crystal; symmetry; theory; distance to the next valence band [eV]
K2ZnSi2O6; C2221; ML-r2SCAN; 0.00
C32H32Cl2O2; P-1, triclinic; ML-r2SCAN+rVV10; 0.31
CsBiSnBr6; P312, trigonal; ML-r2SCAN+rVV10; 0.84
K3AgGe4; Pmmn, orthorhombic; ML-r2SCAN; 0.01
Tl6UO12; R-3, rhombohedral; ML-r2SCAN; 0.00
Cs2AsXeBr7; P1, triclinic; ML-r2SCAN+rVV10; 0.13
ordered Sr0.8Ca0.2F2; I4/m, tetragonal; ML-r2SCAN; 0.00
K5AgP2; P63/mmc, hexagonal; ML-r2SCAN+rVV10; 0.00
K3BiF6; P21/c, monoclinic; ML-r2SCAN; 0.00
HoPO4; I41/amd; ML-r2SCAN; 0.02
Tl2SrAsO4; P21/c; ML-r2SCAN; 0.00
Pb4O(GaO3)(PO4); P21/c; ML-r2SCAN; 0.00
RbKSiS3; C2/m, monoclinic; ML-r2SCAN+rVV10; 0.02
Na2LiAlH6; R-3m, rhombohedral; ML-r2SCAN; 0.74
MgSr7O8; P3m1, trigonal; ML-r2SCAN; 0.00
Pb3Ga2Cl8; C2/m, monoclinic; ML-r2SCAN+rVV10; 0.14
Si10H10Cl4N4Zn; C2/c, monoclinic; ML-r2SCAN+rVV10; 0.00
Ba2GaH7; C2/c, monoclinic; ML-r2SCAN; 0.00
C4H7N7O4; P-1, triclinic; ML-r2SCAN+rVV10; 0.03
Ba2CaGa2O6; I4/mmm, tetragonal; ML-r2SCAN; 0.03
Cs6Li5BeRh3I22; Fm-3m, cubic; ML-r2SCAN+rVV10; 0.00
Ca2Y2TiAl4Te12; I422, tetragonal; ML-r2SCAN+rVV10; 0.09
ThTiO4; I41/amd; ML-r2SCAN; 0.03
InRhS3; I41/amd, tetragonal; ML-r2SCAN+rVV10; 0.03
BaAgYSe3; P21/m; ML-r2SCAN+rVV10; 0.22
KAuS2; P4/mbm, tetragonal; ML-r2SCAN+rVV10; 0.03
La2NBr2F; Ibam, orthorhombic; ML-r2SCAN; 0.03
C6N4S2Cl2; P21/c, monoclinic; ML-r2SCAN+rVV10; 0.00
Tl2CaThSe4; P2/m, monoclinic; ML-r2SCAN+rVV10; 0.84
Pr2Mg3Cd3O10; P212121, orthorhombic; ML-r2SCAN; 0.00
As2H27C20NO4; I4mm; ML-r2SCAN+rVV10; 0.03
Cs2Pd3(P2O7)2; Cmc21; ML-r2SCAN; 0.00